ML-r2SCAN+rVV10 with HSE06 band edges predicts that R-3m Sb2Te2Se(0001) on P42/mnm GeO2(110) has a VBO (Sb2Te2Se − GeO2) of 3.8 eV. ML-r2SCAN predicts that a-Fe60Co26Zr14 (at.%) (remark: a learned potential made the glass) has a dens. of 7.8 g/cm³. ML-r2SCAN predicts that the ZrNi–GaSb(100) interface has an interfacial energy σ of 0.2 J/m². ML-r2SCAN predicts that the (103) surface of PdPt4InGe (P4/mmm) has a surface formation energy of 1.5 J/m². ML-r2SCAN+rVV10 with HSE06 band edges gives PtSi(100) (Pnma) deposited on Pb2ZrTiO6(110) (I4mm) [perovskite (100)] (remark: this method failed a lab check) an n-type Schottky barrier height of 0.7 eV. ML-r2SCANh predicts that Sn6Ge3Sb6Se2O (P-1) (remark: without LO-TO splitting) has a highest-frequency Γ mode without LO–TO splitting of 470 1/cm. ML-HSE06 + SOC gives In0.25Al0.75As/GaAs0.5Sb0.5 on Ge(110) (remark: this method failed a lab check) a VBO (In0.25Al0.75As − GaAs0.5Sb0.5) of -1.0 eV. ML-r2SCAN gives CaTeO4 (P3121) a K0 of 60 GPa. ML-r2SCAN gives Ca3GeO (Pm-3m) an εs of 31. ML-r2SCAN gives a-(SiO2)0.83(CaO)0.17 (remark: a learned potential made the glass) a per-atom formation energy of -3.0 eV atom⁻¹. ML-r2SCAN gives oxygen in titanium at 550 K a grain boundary segregation free energy of -0.1 eV. ML-r2SCAN gives tetragonal MnRh3V4 (P4/mmm) a plasma energy of 4.1 eV.